Predictions of a model fitted to DFT:

- Lu3Ni/SiO2 interface: ML-DFT (r2SCAN) (remark: a learned potential made the glass) unrelaxed work of separation 3.24 J/m²
- SiTl/Al2O3 interface: ML-DFT (r2SCAN) (remark: a learned potential made the glass) unrelaxed work of separation 0.50 J/m²
- largely disordered NbPb/ZrO2 interface: ML-DFT (r2SCAN) (remark: a learned potential made the glass) unrelaxed work of separation 0.91 J/m²
- Cu3Ta/HfO2 interface: ML-DFT (r2SCAN) (remark: a learned potential made the glass) unrelaxed work of separation 1.54 J/m²
- largely disordered Pt3Sr/HfO2 interface: ML-DFT (r2SCAN) (remark: a learned potential made the glass) unrelaxed work of separation 2.66 J/m²
- Tl3Sr/HfSiO4 interface: ML-DFT (r2SCAN) (remark: a learned potential made the glass) unrelaxed work of separation 1.25 J/m²
- crystalline Ag3Ba on amorphous Al2O3: ML-DFT (r2SCAN) (remark: a learned potential made the glass) unrelaxed work of separation 1.61 J/m²
- crystalline TaAlN2/Al2O3 interface: ML-DFT (r2SCAN) (remark: a learned potential made the glass) unrelaxed work of separation 2.26 J/m²
- GaV/HfO2 interface: ML-DFT (r2SCAN) (remark: a learned potential made the glass) unrelaxed work of separation 1.03 J/m²
- AgTi/Al2O3 interface: ML-DFT (r2SCAN) (remark: a learned potential made the glass) unrelaxed work of separation 1.37 J/m²
- V3Nb/SiO2 interface: ML-DFT (r2SCAN) (remark: a learned potential made the glass) unrelaxed work of separation 2.51 J/m²
- largely disordered Au3Pb/Al2O3 interface: ML-DFT (r2SCAN) (remark: a learned potential made the glass) unrelaxed work of separation 0.53 J/m²
- MoY on amorphous HfO2 with 2 O/nm² between them: ML-DFT (r2SCAN) (remark: a learned potential made the glass) unrelaxed work of separation 3.57 J/m²
- crystalline Ru3W on amorphous HfO2: ML-DFT (r2SCAN) (remark: a learned potential made the glass) unrelaxed work of separation 2.07 J/m²
- crystalline Ti3HfN4/Al2O3 interface: ML-DFT (r2SCAN) (remark: a learned potential made the glass) unrelaxed work of separation 1.37 J/m²
- CaW/HfO2 interface: ML-DFT (r2SCAN) (remark: a learned potential made the glass) unrelaxed work of separation 2.76 J/m²